# A fitted model's guesses

We ran ML-r2SCAN on hexagonal AuAg₂Mg₃Y₃ in #189 and found that its shear modulus is 21.3 GPa.
We ran ML-r2SCAN on the (11-2) facet of monoclinic SnCu₃MgCa₃ in #11 and found that its surface energy is 0.77 J/m².
When ScB2 on ZnS(001) is calculated with ML-r2SCAN, the interface energy is 0.27 J/m².
We ran ML-HSE06 on orthorhombic Hf₂As₂TeS in #44 and found that its predicted band gap is 0.00 eV.
We ran ML-r2SCAN on the (02-21) facet of rhombohedral YCl₃ in #167 and found that its ionization potential is 8.11 eV.
We ran ML-r2SCAN on trigonal Rh₉La₃P₂ in #164 and found that its plasma frequency is 2.93 eV.
When CsN₃ (110) (I4/mcm) on top of InI (001) (Cmcm) is calculated with ML-r2SCAN+rVV10 with HSE06 band edges, the valence offset (film less substrate) is -0.98 eV.
When the (001) surface of Zr8Sc4S9N3 in Amm2 is calculated with ML-r2SCAN, the surface energy is 0.75 J/m².
When AlGaN₂ (100) (Pmc2₁) [wurtzite (11-20)] grown on V₂O₅ (001) (P2₁/m) is calculated with ML-r2SCAN+rVV10 (remark: this method failed a lab check), the work of separation is 0.81 J/m².
We ran ML-r2SCAN+rVV10 on tetragonal NbAuMnS₄ in #129 and found that its plasma frequency is 2.15 eV.
When rhombohedral K₆O₄N₁₀ in #167 is calculated with ML-r2SCAN+rVV10, the predicted band gap is 2.44 eV.
When amorphous Na82Ca18 oxide is calculated with ML-r2SCAN (remark: a learned potential made the glass), the static dielectric constant is 9.7.
We ran ML-r2SCAN on monoclinic GaBi₂₃Ge₂O₄₀ in #7 (remark: without LO-TO splitting) and found that its top optical phonon is 755 cm⁻¹.
We ran ML-r2SCAN+U+rVV10 on the (001) facet of orthorhombic TiCuO₃ in #59 and found that its ionization potential is 7.12 eV.
We ran ML-HSE06 on titanium on the lead site in monoclinic PbSnGaTi₁₇O₃₈ in #6 (remark: further charges may be stable) and found that its transition level above valence band (+1/0) is 1.50 eV.
We ran ML-r2SCAN+rVV10 on LiTl (100) (Pm-3m) grown on TiNiSn (110) (F-43m) (remark: this method failed a lab check) and found that its work of separation is 1.88 J/m².